Surrogate-model predictions

{"formula": "c-silicon", "case": "lithium-phosphorus pair (Li(i)–P(Si))", "xc": "ML-HSE", "binding energy of the complex for Fermi level in the middle of the gap (energy cost of separating the pair) [eV]": -0.55}
{"formula": "anatase (titania)", "case": "nitrogen-nitrogen pair (N(i)–N(O))", "xc": "ML-HSE", "binding energy of the complex for Fermi level at the host's own trapped hole's level (energy cost of separating the pair) [eV]": -4.79}
{"formula": "wurtzite gallium(III) nitride", "sg": "P63mc", "case": "niobium-carbon pair (Nb(Ga)–C(N))", "xc": "surrogate HSE", "binding energy of the complex for Fermi level at the valence band maximum (energy cost of separating the pair) [eV]": 0.39}
{"formula": "baddeleyite (zirconium dioxide)", "case": "oxygen-carbon pair (O(i)–C(O))", "xc": "ML-estimated HSE", "binding energy of the complex for C(O) (q = +2) + O(i) (q = -2) ⇌ (C(O)-O(i)) (q = 0) (energy cost of separating the pair) [eV]": 2.96}
{"formula": "wurtzite AlN", "sg": "P63mc", "case": "C on Al's site next to interstitial N", "xc": "ML-estimated HSE", "binding energy of the complex for C(Al) (q = -1) + N(i) (q = -1) ⇌ (C(Al)-N(i)) (q = -2) (energy cost of separating the pair) [eV]": 3.51}
{"formula": "diamond (carbon)", "case": "manganese-sulfur pair (Mn(i)–S(C))", "xc": "ML-HSE", "binding energy of the complex for neutral pair from neutral constituents (energy cost of separating the pair) [eV]": 3.07}
{"formula": "o-hafnia", "sg": "Pca21", "case": "carbon-indium pair (C(i)–In(Hf))", "xc": "ML-predicted HSE", "binding energy of the complex for Fermi level at the host's own trapped hole's level (energy cost of separating the pair) [eV]": 0.75}
{"formula": "MgO (magnesia)", "sg": "Fm-3m", "case": "rhenium-silver pair (Re(Mg)–Ag(Mg))", "xc": "estimated HSE", "binding energy of the complex for Fermi level in the middle of the gap (energy cost of separating the pair) [eV]": 1.04}